Surrogate-model predictions

ML-r²SCAN+rVV10 gives Pnma TlAgTe (100) on R-3c InF3 (10-14) a work per unit area to separate the interface into two free surfaces of 0.73 J m-2.